# Machine-learning estimates

Ca3Al7In3Ni10 (I-42m) by ML-r²SCAN -> resistivity times mean free path along worst axis 28 ×10⁻¹⁶ Ω m²
Si9MoIr6O2 (R-3) by ML-r²SCAN -> resistivity times mean free path along worst axis 106 ×10⁻¹⁶ Ω m²